Neural-network predictions for real and hypothetical materials.

ML-DFT-r2SCAN run on cubic HfGa(110) slab [#221] finished: E_ad of S using r²SCAN = -2.83 eV
ML-r²SCAN with HSE06 band edges run on HfW2 on Si(110) (remark: this method failed a lab check) finished: φ_Bn = 0.35 eV